{"formula": "Ba4PuSe6", "sg": "#167", "xc": "ML-r²SCAN+rVV10 and r²SCAN", "highest polar LO phonon frequency [cm⁻¹]": 189}
{"formula": "GdScIn2O6", "sg": "#166", "xc": "ML-DFT (r2SCAN)", "highest polar LO phonon frequency [cm⁻¹]": 677}
{"formula": "KNa4AlTeMoSe6", "sg": "#2", "xc": "ML-r²SCAN and r²SCAN+rVV10", "highest polar LO phonon frequency [cm⁻¹]": 412}
{"formula": "CeP2O7", "sg": "Pca21", "xc": "ML-r²SCAN and r²SCAN+rVV10", "highest polar LO phonon frequency [cm⁻¹]": 1275}
{"formula": "ordered ScSb0.125As0.875", "sg": "#216", "xc": "ML-DFT (r2SCAN)", "highest polar LO phonon frequency [cm⁻¹]": 297}
{"formula": "Rb2Y2HgIrS7", "sg": "#2", "xc": "ML-DFT (r2SCAN)", "highest polar LO phonon frequency [cm⁻¹]": 358}
{"formula": "K3RbAg2I2Br4", "sg": "#11", "xc": "ML-r²SCAN and r²SCAN+rVV10", "highest polar LO phonon frequency [cm⁻¹]": 166}
{"formula": "AgCd2AlTe4", "sg": "I-42m", "xc": "ML-r²SCAN+rVV10 and r²SCAN", "highest polar LO phonon frequency [cm⁻¹]": 317}